Estimates, from a fitted model

For each compound: ML-estimated enthalpy of formation [eV/atom]; ML-estimated thermal conductivity k [W/(m K)]; ML-estimated highest phonon frequency [wavenumbers]; ML-estimated Young's modulus E [GPa]
Mn$_{0.06}$Co$_{0.94}$S$_{0.89}$, -0.52, 6.8, 370, 150
LiBa$_{3}$, -0.02, 8.3, 150, 12
Eu$_{6}$TlNO$_{11}$, -2.8, 2.25, 720, 110
Rb2Ba4Co2PdCl16, -2.1, 0.65, 330, 26
SeF, -1.0, 1.65, 470, 16
BaTa$_{2}$O$_{6}$, -3.2, 2.54, 900, 190
AgIr(SO$_{4}$)$_{2}$, -1.1, 2.38, 1200, 67
K$_{2}$La$_{2}$O$_{2}$, -1.9, 26.3, 360, 25
Ce$_{3}$Ga, -0.39, 4.38, 170, 53
SrIBr, -2.2, 0.74, 150, 29
CrSO$_{5}$, -1.7, 6.6, 1200, 110
La(KO)$_{3}$, -2.3, 1.75, 440, 49
YSn, -0.9, 22.4, 170, 110
Rb$_{2}$PbI$_{4}$, -1.2, 0.366, 110, 16
KReS4, -0.67, 1.99, 500, 21
FeHfMoCl10, -1.5, 1.10, 410, 22
Immm Zr3As2, -1.2, 4.91, 290, 170
In5Cl7, -1.1, 0.58, 260, 17
BaBe2ICl5, -2.0, 0.87, 620, 23
Zn2Ga, -0.05, 65, 210, 90
Nd$_{2}$P, -1.2, 8.3, 230, 90
Ti$_{9}$O$_{19}$N, -3.1, 3.93, 940, 190
In4I9Cl3, -0.75, 0.61, 250, 19
Ce$_{2}$Ga$_{2.5}$Mg$_{0.5}$, -0.61, 3.03, 240, 90